Surrogate-model predictions

tetragonal W5Si3(110) on an orthorhombic Y4C5(010) substrate was studied in estimated r2SCAN+rVV10, where its work of separation equals 4 J/m².
skutterudite IrAs3(100) on a rhombohedral CuRhO2(01-12) substrate was studied in estimated r2SCAN+rVV10, where its work of separation equals 1.8 J/m².
P6/mmm NbAu2(10-10) on Pnma TiSi(001) was studied in estimated r2SCAN+rVV10, where its work of separation equals 3.7 J/m².
cubic LaPt2(100) on a cubic TiIr3(110) substrate was studied in estimated r2SCAN+rVV10, where its work of separation equals 4 J/m².
Cmcm CsCuO(110) on R-3m BaNiF6(11-20) was studied in estimated r2SCAN+rVV10, where its work of separation equals 0.9 J/m².
Within estimated r2SCAN+rVV10, cubic AlP(100) on a rhombohedral Ca2PI(10-14) substrate is found to have a work of separation of 1 J/m².
Within estimated r2SCAN+rVV10, P4/mmm FePd(101) on R-3m Ba2PCl(10-14) (remark: this method failed a lab check: work of separation) is found to have a work of separation of 1.4 J/m².
tetragonal Zr2Ni(110) on a tetragonal Nb3B2(111) substrate was studied in estimated r2SCAN+rVV10, where its work of separation equals 4.6 J/m².
Within estimated r2SCAN+rVV10, tetragonal Y2BiO2(001) on a tetragonal Pb2ZrTiO6(100) [perovskite (110)] substrate (remark: this method failed a lab check: work of separation) is found to have a work of separation of 2.4 J/m².
Within estimated r2SCAN+rVV10, rhombohedral LaCuO3(01-12) on a tetragonal WSi2(110) substrate is found to have a work of separation of 4.3 J/m².
Within estimated r2SCAN+rVV10, fcc Pd(110) on a zinc-blende BeTe(111)B substrate (remark: this method failed a lab check: work of separation) is found to have a work of separation of 2.1 J/m².
orthorhombic BiVO4(010) on a cubic MnS(100) substrate was studied in estimated r2SCAN+rVV10, where its work of separation equals 1 J/m².
cubic MgAg(111) on a MoSi2-type OsAl2(101) substrate was studied in estimated r2SCAN+rVV10 (remark: this method failed a lab check: work of separation), where its work of separation equals 2.6 J/m².
Within estimated r2SCAN+rVV10, rhombohedral Bi4Se3(0001) on a tetragonal Cr5B3(112) substrate is found to have a work of separation of 2.9 J/m².
tetragonal SnF4(001) on a spinel ZnCr2O4(100) substrate was studied in estimated r2SCAN+rVV10, where its work of separation equals 1.6 J/m².
orthorhombic PtGe(101) on a fcc Ag(100) substrate was studied in estimated r2SCAN+rVV10, where its work of separation equals 2.1 J/m².
Within estimated r2SCAN+rVV10, Fm-3m Pb(111) on Fm-3m PbS(100) (remark: this method failed a lab check: work of separation) is found to have a work of separation of 0.6 J/m².
Within estimated r2SCAN+rVV10, rhombohedral LiPb(11-20) on a trigonal SiTe2(0001) substrate is found to have a work of separation of 0.8 J/m².
Within estimated r2SCAN+rVV10, CaFe2O4-type SrIn2O4(001) on a cubic CsPbF3(100) substrate is found to have a work of separation of 1 J/m².
the LiTaO3(11−20)–CuAu(101) interface was studied in estimated r2SCAN+rVV10 (remark: this method failed a lab check: a work of adhesion's change between two substrates), where its work of separation equals 1.1 J/m².
Within estimated r2SCAN+rVV10, hexagonal AlN(10-10) on a spinel ZnRh2O4(100) substrate is found to have a work of separation of 2.5 J/m².
trirutile MgSb2O6(001) on a tetragonal BaHfN2(001) substrate was studied in estimated r2SCAN+rVV10, where its work of separation equals 1.5 J/m².
Pm-3m HfRu(111) on P42/mnm IrO2(100) was studied in estimated r2SCAN+rVV10, where its work of separation equals 4.3 J/m².
Within estimated r2SCAN+rVV10, tetragonal NbAs(001) on a rhombohedral BaSnF6(01-12) substrate (remark: this method failed a lab check: work of separation) is found to have a work of separation of 2.3 J/m².
rhombohedral KHoS2(0001) on an orthorhombic CaH2(001) substrate was studied in estimated r2SCAN+rVV10, where its work of separation equals 0.3 J/m².
Within estimated r2SCAN+rVV10, I4/m Ti5Te4(100) on C2/m CoGe(100) is found to have a work of separation of 1.2 J/m².
orthorhombic YGe3(010) on a cubic LaRh2(110) substrate was studied in estimated r2SCAN+rVV10, where its work of separation equals 3.6 J/m².
Within estimated r2SCAN+rVV10, hexagonal Zn(0001) on a monoclinic NbTe2(20-1) substrate is found to have a work of separation of 0.7 J/m².
Within estimated r2SCAN+rVV10, I4/mcm Ni2B(110) on I-42m Zr3GeO8(001) (remark: this method failed a lab check: work of separation) is found to have a work of separation of 1.7 J/m².
Within estimated r2SCAN+rVV10, monoclinic Ti8Se3(001) on an orthorhombic Ca2SnO4(111) substrate (remark: this method failed a lab check: work of separation) is found to have a work of separation of 2.5 J/m².
cubic GaAs(110) on a rhombohedral Cs2O(10-14) substrate was studied in estimated r2SCAN+rVV10, where its work of separation equals 0.4 J/m².
hexagonal BaAg5(0001) on a fcc Ag(100) substrate was studied in estimated r2SCAN+rVV10, where its work of separation equals 2 J/m².